These calculated values have been blurred a little, so none is exact.

Q: What is the approximate r2SCAN meta-GGA upper limit of the migration energy for three-dimensional diffusion for H hopping between interstitial positions in monoclinic ZrO2 (q = -1)? A: 1.97 eV.
In the case of H migration by the interstitial mechanism in ZrO2 (P21/c, monoclinic, charge -1), the upper limit of the migration energy for three-dimensional diffusion from approximate r2SCAN meta-GGA is 2.2 eV.
The approximate r2SCAN meta-GGA upper limit of the migration energy for three-dimensional diffusion for P hopping between interstitial positions in ordered ferroelectric Hf0.5Zr0.5O2 (q = -1) is about 1.95 eV.
The short answer is that the approximate r2SCAN meta-GGA upper limit of the migration energy for three-dimensional diffusion for Sb hopping between interstitial positions in rutile TiO2 (q = +5) (remark: r2SCAN's barrier changed by -0.58 eV from the smaller supercell to the larger, so it may not be converged in the cell's size) is about 2.07 eV.
Modelling B hopping between interstitial positions in β-Ga2O3 (q = +3) with approximate r2SCAN meta-GGA, one finds that the upper limit of the migration energy for three-dimensional diffusion is 2.07 eV.
The approximate r2SCAN meta-GGA number for the upper bound to the energy barrier for 2D migration in the (1 0 0) plane of As hopping between interstitial positions in orthorhombic Si2N2O (q = -1) is 3.31 eV.
If approximate r2SCAN meta-GGA is used for vacancy-assisted diffusion of substitutional vanadium on Ti sites in C54 TiSi2, the resulting upper limit of the migration energy for three-dimensional diffusion is about 5.0 eV.
System: P hopping between interstitial positions in ordered ferroelectric Hf0.5Zr0.5O2 (q = +5) (remark: r2SCAN's barrier changed by -0.33 eV from the smaller supercell to the larger, so it may not be converged in the cell's size); functional: approximate r2SCAN meta-GGA; upper limit of the migration energy for three-dimensional diffusion: about 3.16 eV.
